Surrogate-model predictions

We ran estimated HSE06 on a Cr interstitial defect paired with an Al dopant on a Hf site in polar orthorhombic HfO2 (Pca21) (remark: shallow levels aren't counted) and found that its trap level Et − Ev (0/1-) is 4.24 eV.
When Cl on O's site next to Ti on Zn's site in wurtzite ZnO (P63mc) is calculated with ML-HSE06 (remark: shallow levels aren't counted), the trap level Et − Ev (3+/2+) is 1.78 eV.
When a Na interstitial defect paired with a Na dopant on a Ga site in beta-Ga2O3 (C2/m) is calculated with ML-HSE06, the complex binding energy (Na_Ga (q = +1) + Na_i (q = +1) → (Na_Ga-Na_i) (q = +2), isolated defects minus complex) is 0.3 eV.
When a K dopant on a Si site paired with an Al dopant on a Si site in alpha-quartz SiO2 (P3221) is calculated with ML-estimated HSE06 (remark: shallow levels aren't counted), the trap level Et − Ev (0/1-) is 2.34 eV.
When interstitial As (As_i) diffusion in GaP (F-43m) (zinc-blende, q = +1) is calculated with ML-predicted r2SCAN, the migration barrier is 0.72 eV.
We ran ML-HSE06 on a Mn interstitial defect paired with an Al dopant on a Ge site in zincblende Si0.5Ge0.5 (F-43m) (modeled as an ordered alloy) and found that its complex binding energy (Al_Ge (q = -1) + Mn_i (q = +2) → (Al_Ge-Mn_i) (q = +1), isolated defects minus complex) is 0.99 eV.
We ran estimated HSE06 on a W dopant on an Al site paired with a Sc dopant on an Al site in wurtzite AlN and found that its complex binding energy (Sc_Al (q = 0) + W_Al (q = +1) → (Sc_Al-W_Al) (q = +1), isolated defects minus complex) is 0.13 eV.
When interstitial Br (Br_i) diffusion in TiO2 (P42/mnm) (rutile, q = +3) is calculated with estimated r2SCAN, the migration barrier is 1.26 eV.
When a C interstitial defect paired with a Sr dopant on a Mg site in MgO (Fm-3m) is calculated with surrogate HSE06, the complex binding energy (Sr_Mg (q = 0) + C_i (q = 0) → (Sr_Mg-C_i) (q = 0), isolated defects minus complex) is 0.37 eV.
When a Mo dopant on an Al site paired with a Be dopant on an Al site in alpha-Al2O3 (R-3c) is calculated with ML-estimated HSE06, the complex binding energy (Be_Al (q = -1) + Mo_Al (q = -1) → (Be_Al-Mo_Al) (q = -2), isolated defects minus complex) is -0.21 eV.
When a Cu interstitial defect paired with a Na dopant on a Ca site in cubic CaF2 is calculated with ML-HSE06 (remark: shallow levels aren't counted), the trap level Et − Ev (2+/1+) is 1.28 eV.
When interstitial H (H_i) diffusion in In2O3 (Ia-3) (bixbyite, q = +1) is calculated with ML-predicted r2SCAN, the migration barrier is 0.93 eV.
We ran ML-estimated HSE06 on Li on Be's site next to Zn on Be's site in wurtzite BeO (P63mc) and found that its complex binding energy (Li_Be (q = -1) + Zn_Be (q = +1) → (Li_Be-Zn_Be) (q = 0), isolated defects minus complex) is 0.82 eV.
We ran ML-predicted HSE06 on As on Zr's site next to Y on Zr's site in monoclinic ZrO2 (P21/c) and found that its complex binding energy (As_Zr (q = -1) + Y_Zr (q = -1) → (As_Zr-Y_Zr) (q = -2), isolated defects minus complex) is 0.01 eV.
When Mg on B's site next to a vacancy of B in BN (F-43m) is calculated with surrogate HSE06, the complex binding energy (Mg_B (q = -1) + Vac_B (q = -1) → (Mg_B-Vac_B) (q = -2), isolated defects minus complex) is 0.58 eV.
When the N–vacancy pair moving on the S sublattice in ZnS (F-43m) (zinc-blende, q = -1) is calculated with ML-r2SCAN, the migration barrier is 2.57 eV.
When Mg on Si's site next to Sc on Si's site in β-Si3N4 (P63/m) is calculated with ML-HSE06, the complex binding energy (neutral pair from neutral constituents, isolated defects minus complex) is 0.87 eV.
When Ti on Ge's site next to interstitial Cl in alpha-quartz GeO2 (P3121) is calculated with estimated HSE06 (remark: shallow levels aren't counted), the trap depth Ec − Et (0/1-) is 1.89 eV.
We ran ML-estimated HSE06 on Sr on Si's site next to a vacancy of Si in diamond cubic Si (Fd-3m) and found that its complex binding energy (neutral pair from neutral constituents, isolated defects minus complex) is 4.2 eV.
We ran ML-HSE06 on a Be interstitial defect paired with a Na dopant on a Sc site in C-type Sc2O3 (remark: shallow levels aren't counted) and found that its trap depth Ec − Et (2+/0) is 5.24 eV.
When a K interstitial defect paired with a Ga self-interstitial in wurtzite GaN (P63mc) is calculated with estimated HSE06 (remark: shallow levels aren't counted), the trap level Et − Ev (4+/2+) is 1.55 eV.
When interstitial Br (Br_i) diffusion in La2O3 (P-3m1) (hexagonal, q = +1) is calculated with ML-r2SCAN, the migration barrier is 1.17 eV.
When a F interstitial defect paired with a Ga dopant on an O site in tetragonal SrTiO3 is calculated with ML-estimated HSE06 (remark: shallow levels aren't counted), the trap level Et − Ev (1-/2-) is 2.57 eV.
We ran surrogate HSE06 on a F interstitial defect paired with a W dopant on a Sn site in cassiterite (SnO2) (remark: shallow levels aren't counted) and found that its trap level Et − Ev (1+/0) is 2.61 eV.